Q: What does ML-r²SCAN shifted to the HSE06 gap give for Al₂Br₅F₂₁ in P2/c?
A: The predicted onset energy in excess of the band gap Eg is 0.255 eV.

Task: estimate the ML-r²SCAN shifted to the HSE06 gap result for potassium lithium beryllium fluoride (K₃LiBe₂F₈) in P-3m1.
Answer: predicted onset energy in excess of the band gap Eg 0.212 eV

Task: estimate the ML-r²SCAN shifted to the HSE06 gap result for Ca10GaTi8NbSi10O50 in P-1.
Answer: predicted onset energy in excess of the band gap Eg 0.144 eV

Task: estimate the ML-r²SCAN shifted to the HSE06 gap result for potassium barium copper sulfide (KBa₂Cu₃S₅) in C2/m.
Answer: predicted onset energy in excess of the band gap Eg 0.326 eV